# A fitted model's guesses (not calculations)

ML-r²SCAN with HSE06 band edges run on IrSi on AlAs(110) (remark: this method failed a lab check) finished: n-type Schottky barrier = 0.94 eV
ML-HSE06 on a learned potential's paths run on GaAl7N8 [Cm], nitrogen vacancy diffusion, ion charge: -3, path: the easiest finished: migration barrier Em = 3.02 eV
ML-r²SCAN+rVV10 with HSE06 band edges run on Ir(111) on LaGaO3(120) (orthorhombic perovskite structure) finished: n-type Schottky barrier = 2.86 eV
ML-r²SCAN run on Mg3Al16Ga3Pd2 [P2/m] finished: predicted E_gap = 0.00 eV
ML-r²SCAN with hybrid band edges run on film of a-Si0.7Er0.3O1.85 on ML WSe2 (remark: a learned potential made the glass; this method failed a lab check; 4f levels left out) finished: conduction band offset ΔEc (positive if lower in WSe2) = 1.96 eV
ML-r²SCAN+rVV10 run on CuGeAsS [Pmn21] finished: conduction-band effective mass = 0.190 mₑ
ML-r²SCAN run on melt-quenched amorphous Nb25.9Ba2.1Ga2.1O69.9 (remark: a learned potential made the glass) finished: static dielectric constant ε0 = 21.7
ML-r²SCAN run on Sc4AuZn3 [P4/mmm], neutral missing zinc atom, Zn-rich finished: defect formation energy = 1.59 eV
ML-r²SCAN+rVV10 with HSE06 band edges run on I4/mcm TlInSe2(110)/P63/mmc MoSe2(0001) interface finished: valence band offset ΔEv (positive if lower in MoSe2) = 0.71 eV
ML-r²SCAN run on LaY2Mg4Ga2Cu6 [I4/mmm] finished: orientation-averaged linear expansion coefficient α(300 K) = 16.2 ×10⁻⁶ K⁻¹
ML-r²SCAN with HSE06 band edges run on TaPd2 on Ge(001) (remark: this method failed a lab check) finished: n-type Schottky barrier = 0.59 eV
ML-rev-vdW-DF2 run on Ti8Ga8Sb3Se19 [Cmmm] finished: predicted E_gap = 0.00 eV
ML-HSE06+D3 run on Mn2ReN3 [F-43m] finished: predicted E_gap = 0.15 eV
ML-r²SCAN+rVV10 run on amorphous Si45Sr27B17Mo11 oxynitride with 16% N (remark: a learned potential made the glass) finished: formation energy per atom (E_form) = -2.67 eV atom⁻¹
ML-HSE06 + SOC run on Ge/In0.25Al0.5625Ga0.1875As0.4375Sb0.5625 heterojunction on GaAs(001) (remark: this method failed a lab check) finished: valence band offset ΔEv (positive if lower in In0.25Al0.5625Ga0.1875As0.4375Sb0.5625) = 0.07 eV
ML-r²SCAN with HSE06's shift run on melt-quenched amorphous TaSeS (atomic ratio Ta:Se:S = 27:62:11) (remark: a learned potential made the glass; this method failed a lab check) finished: predicted Tauc gap energy ET = 1.83 eV